Surrogate-model predictions

Formula & Method & Remark & Work of separation [J/m²] \\
\hline
FePt(001)/orthorhombic CsPbBr$_{3}$(010) interface & ML-predicted r²SCAN+rVV10 & this method failed a lab check: work of separation & 1.42 \\
CaPtO$_{3}$(010)/Ag$_{5}$SbS$_{4}$(010) interface & ML-predicted r²SCAN+rVV10 & - & 1.02 \\
TiTc(111)/MgPd(110) interface & ML-predicted r²SCAN+rVV10 & - & 2.83 \\
I4/mmm TiGa3(001) on P-3m1 AgScSe2(10-12) & ML-predicted r²SCAN+rVV10 & this method failed a lab check: work of separation & 1.67 \\
Im-3m K(110) on R-3c GaF3(01-12) & ML-predicted r²SCAN+rVV10 & this method failed a lab check: work of separation & 1.51 \\
CuInTe$_{2}$(103)/InAs(110) interface & ML-predicted r²SCAN+rVV10 & - & 0.67 \\
film of Cu(001) on Nb$_{2}$C(0001) & ML-predicted r²SCAN+rVV10 & this method has passed no lab check, and failed one on pairs that react & 4.18 \\
Ta$_{5}$N$_{6}$(0001)/Re(10$\bar{1}$1) interface & ML-predicted r²SCAN+rVV10 & - & 3.24 \\
body-centered cubic W(100)/ZrS(001) interface & ML-predicted r²SCAN+rVV10 & - & 2.66 \\
Fm-3m NaF(100) on Pm-3m Ca3PN(100) & ML-predicted r²SCAN+rVV10 & - & 0.48 \\
HfRu(110)/SrAgP(10$\bar{1}$0) interface & ML-predicted r²SCAN+rVV10 & this method failed a lab check: work of separation & 1.72 \\
HfN(100)/InGaN$_{2}$(010) [wurtzite (10-10)] interface & ML-predicted r²SCAN+rVV10 & this method failed a lab check: work of separation & 2.55 \\
FeAl$_{6}$(001)/Ta$_{2}$AlC(0001) interface & ML-predicted r²SCAN+rVV10 & - & 4.27 \\
SnS$_{2}$(0001)/Rb$_{2}$HgO$_{2}$(101) interface & ML-predicted r²SCAN+rVV10 & - & 0.21 \\
HfB$_{2}$(10$\bar{1}$1)/HoS(100) interface & ML-predicted r²SCAN+rVV10 & - & 1.75 \\
LuS(100)/KLuS$_{2}$(10$\bar{1}$1) interface & ML-predicted r²SCAN+rVV10 & this method failed a lab check: work of separation & 0.51 \\
Pbam Ru5Si3(110) on Cmc21 HfGeTe4(010) & ML-predicted r²SCAN+rVV10 & this method failed a lab check: work of separation & 1.78 \\
KAs(001)/CuGaO$_{2}$(01$\bar{1}$2) interface & ML-predicted r²SCAN+rVV10 & - & 0.57 \\
K$_{2}$Se(111)/BaPdS$_{2}$(110) interface & ML-predicted r²SCAN+rVV10 & - & 0.45 \\
film of Ga(010) on RuB$_{2}$(210) & ML-predicted r²SCAN+rVV10 & this method has passed no lab check, and failed one on pairs that react & 2.4 \\
TiRu(100)/InAs(100) interface & ML-predicted r²SCAN+rVV10 & this method failed a lab check: work of separation & 3.36 \\
RuO$_{2}$(110)/BP(100) interface & ML-predicted r²SCAN+rVV10 & this method failed a lab check: work of separation & 3.43 \\
Pnma SrHfO3(001) on Pna21 BiInO3(010) & ML-predicted r²SCAN+rVV10 & - & 2.53 \\
Cr$_{2}$AlC(0001)/NiMnSb(111) interface & ML-predicted r²SCAN+rVV10 & - & 4.14 \\
PdHg(110)/NdZn(111) interface & ML-predicted r²SCAN+rVV10 & - & 2.55 \\
Hf(0001)/Ge(100) interface & ML-predicted r²SCAN+rVV10 & this method failed a lab check: work of separation & 3.02 \\
TiSi$_{2}$(111) [Fddd]/Sc$_{3}$InN(100) interface & ML-predicted r²SCAN+rVV10 & - & 2.48 \\
P42/mnm TiO2(101) on P-3m1 Pr2O2S(0001) & ML-predicted r²SCAN+rVV10 & - & 1.35 \\
HfB$_{2}$(11$\bar{2}$0)/AuSn(10$\bar{1}$0) interface & ML-predicted r²SCAN+rVV10 & - & 2.49 \\
Ta(110)/YGe(111) interface & ML-predicted r²SCAN+rVV10 & - & 3.32 \\
HoMg(110)/Cu$_{2}$O(110) interface & ML-predicted r²SCAN+rVV10 & this method failed a lab check: work of separation & 3.28 \\
film of CuPd(110) on B-terminated YB$_{2}$(0001) & ML-predicted r²SCAN+rVV10 & this method has passed no lab check, and failed one on pairs that react & 4.66 \\